Estimated by a model fitted to DFT

Within ML-r2SCAN+rVV10, the V3B2(110)/LiAlSi(110) interface (remark: this method failed a lab check: work of separation) is found to have a work of separation per unit area of 3.4 J m⁻².
a Pt(001) coating on Al-terminated Ti3AlC2(0001) (312 MAX structure) was studied in ML-r2SCAN+rVV10 (remark: this method has passed no lab check, and failed one on pairs that react), where its interface separation energy equals 5.6 J m⁻².
Within ML-r2SCAN+rVV10, the Ta2Se3(10-1)/BaHBr(001) interface (remark: this method failed a lab check: work of separation) is found to have a work of separation per unit area of 0.3 J m⁻².
the ZnSe2(110)/PbSe(100) interface was studied in ML-r2SCAN+rVV10, where its work of separation per unit area equals 0.5 J m⁻².